Rough figures, taken from calculations and perturbed at random

According to approximate HSE06, the Hf–vacancy complex (Hf_La–V_O) in hexagonal La2O3 has a charge-state transition level (+1/+2) referenced to the VBM of 4.21 eV.
At the approximate HSE06 level, F on O's site next to a vacancy of O in cubic Y2O3 (Ia-3) shows a charge-state transition level (0/+1) referenced to the VBM of 4.94 eV.